Surrogate-model predictions

Compound	Symmetry	System	Theory	Remark	Result
4H-SiC	-	Cl at an interstitial site immediately neighbouring Te at a site normally held by C	ML-HSE06	shallow levels aren't counted	ε(+3/+1) referenced to the valence band edge 1.35 eV
monoclinic ZrO2	-	Si_O-Co_i complex	ML-predicted HSE06	shallow levels aren't counted	-1/-2 ionization level above the VBM 4.48 eV
rutile TiO2	P42/mnm	Cl_O-Mg_Ti complex	ML-estimated HSE06	shallow levels aren't counted	ε(+1/-1) referenced to the valence band edge 0.59 eV
θ-Al2O3	-	Ca on Al's site next to Li on Al's site	ML-estimated HSE06	shallow levels aren't counted	ε(-2/-3) above the valence band maximum 2.56 eV
fluorite CeO2	-	substitutional P on the O site paired with Be at an interstitial site at nearest-neighbour distance	surrogate HSE06	shallow levels aren't counted	energy of the +5/+3 transition above the valence band top 1.58 eV
HfZrO4	Pc	complex of a single Ga atom replacing Hf and a single Li interstitial at nearest-neighbour separation, an ordered alloy	surrogate HSE06	shallow levels aren't counted	transition level above valence band (+1/0) 0.61 eV
α-quartz SiO2	-	Sc on Si's site next to a vacancy of Si	ML-estimated HSE06	shallow levels aren't counted	0/-1 level, VBM-referenced 2.13 eV
β-Ga2O3	-	Mg_Ga-P_Ga pair	ML-estimated HSE06	shallow levels aren't counted	thermodynamic +1/-1 level above the valence band 4.07 eV
hexagonal GaN	-	Y-on-Ga substitution with Li occupying one Ga site as its nearest neighbour	ML-estimated HSE06	shallow levels aren't counted	thermodynamic +1/0 level above the valence band 0.11 eV
diamond cubic Si	Fd-3m	Li interstitial and an interstitial Cu atom on neighbouring sites	surrogate HSE06	shallow levels aren't counted	transition level above valence band (+2/+1) 0.6 eV
zinc-blende GaAs	-	complex of the Cu_Ga substitutional defect and one O atom in an interstitial position at nearest-neighbour separation	ML-predicted HSE06	shallow levels aren't counted	-1/-2 level, VBM-referenced 0.62 eV
cubic diamond (C)	-	Al on the C sublattice immediately neighbouring the Cr-on-C substitution	surrogate HSE06	shallow levels aren't counted	E(+2/+1) − E_VBM 0.01 eV
polar orthorhombic HfO2	-	Mn in place of one Hf atom next to a C_i interstitial	estimated HSE06	shallow levels aren't counted	-3/-4 thermodynamic level (from VBM) 4.42 eV